Approximate values: calculated results with some random noise added.

The short answer is that the approximate HSE complex binding energy for neutral pair from neutral constituents (positive = bound) for a vacancy of Si next to interstitial O in 4H-SiC (P63mc) (remark: v_Si–O_i(0) can rearrange into a lower defect; v_Si–O_i can rearrange into a lower defect; v_Si can rearrange into a lower defect) is about 2.8 eV.
The approximate r²SCAN+rVV10 with HSE06 band edges functional places the n-type barrier height for Cu(001) on LaPO4(010) (monazite structure) at about 2.90 eV.
Note on hydrogen diffusing interstitially in wurtzite BeO (P6_3mc, q = -1): ΔEm for migration in the (0 0 1) plane with approximate r²SCAN is 1.14 eV.
For the complex formed by interstitial oxygen and interstitial fluorine in zinc-blende SiGe (chemically ordered alloy), the approximate HSE metastable (0/−) thermodynamic transition level above the valence band edge is -0.33 eV.
With approximate r²SCAN, the metastable (6−/7−) thermodynamic transition level above the valence band edge for the complex formed by tungsten on the hafnium site and gallium on the hafnium site in HfZrO4 (hafnium zirconium oxide) (Pc, chemically ordered alloy) (remark: some electrons of Ga_Hf–W_Hf(-7) may be the host's own; Ga_Hf–W_Hf(-7) may not be converged; the host may rearrange around Ga_Hf–W_Hf(-7); a level of Ga_Hf–W_Hf may be missing) is about 4.13 eV.
